Estimated by a model fitted to DFT

cubic indium phosphide (F-43m, No. 216), vacancy–K defect pair (Va_P–K_i) by surrogate HSE06 -> association energy for Va_P[-1] + K_i[+1] -> (Va_P–K_i)[0] (energy released on pairing) 0.74 eV